ML estimates for known or invented materials.

When Ag2ZnAlLuTe5 in Aea2, no. 41 is calculated with ML-HSE06 hybrid DFT, the predicted band gap is 1.62 eV. We ran ML-DD-RSH-CAM with spin-orbit coupling on zircon-type TaBO4 and found that its predicted band gap is 6.38 eV. We ran an ML model of an optimally tuned hybrid with spin-orbit coupling on SnTiO4 in Cmm2, no. 35 and found that its predicted band gap is 3.95 eV. We ran ML-HSE06 hybrid DFT on SiIrO4 in Cmmm and found that its predicted band gap is 0.72 eV. We ran ML-HSE06 hybrid DFT on CsLiMgTe2 in I-4m2 and found that its predicted band gap is 3.12 eV. We ran ML-HSE06 hybrid DFT on MgLaCaSbO6 in P2_1, no. 4 and found that its predicted band gap is 5.74 eV. We ran ML-HSE06 hybrid DFT on Y5Si3N9 in Cmce, no. 64 and found that its predicted band gap is 3.08 eV. When ZnTeO3 in Pnma, no. 62 is calculated with ML-G0W0 with spin-orbit coupling, the predicted band gap is 4.92 eV.